A fitted model's guesses for materials that may not exist (not first-principles results).

orthorhombic PtRh$_5$Mg$_6$ (#71) | ML-r²SCAN | mean interband ε2 from 800 to 2500 nm 17.5
rhombohedral Co$_8$FeSc$_4$Zr$_3$ (#160) | ML-r²SCAN | mean interband ε2 from 800 to 2500 nm 24.9
monoclinic CuPd$_4$La$_2$Si$_3$ (#12) | ML-r²SCAN | mean interband ε2 from 800 to 2500 nm 33.6
hexagonal Pt$_{11}$Ti$_2$Zr (#191) | ML-r²SCAN | mean interband ε2 from 800 to 2500 nm 36.5
Ca5FeNiAg2Pd (Cm) | ML-r²SCAN | mean interband ε2 from 800 to 2500 nm 33.3
La8GeIn3Te4 (R-3m) | ML-r2SCAN+rVV10 | mean interband ε2 from 800 to 2500 nm 20.2
trigonal Zn$_{11}$Hf$_3$YSi$_6$ (#157) | ML-r²SCAN | mean interband ε2 from 800 to 2500 nm 30.9
tetragonal SnIn$_3$Ir$_4$ (#139) | ML-r²SCAN | mean interband ε2 from 800 to 2500 nm 17.3